Panel (b): Ta₄SiO₄ [Pbam, no. 55], room-temperature ML-estimated thermal conductivity 7.8 W/(m K).

Panel (b): Zr0.62Ti0.38CoSb, room-temperature ML-estimated thermal conductivity 7.6 W/(m K).